| Compound | Space group | Functional | Hole effective mass m_h* [m_0] |
|---|---|---|---|
| ScSiSe₃ | R3̄ | ML-r2SCAN+rVV10 | 1.31 |